ML-r2SCAN+rVV10 gives Ga5Ge6Bi17Se3 (space group P-6m2) a ρλ of 59 ×10⁻¹⁶ Ω m².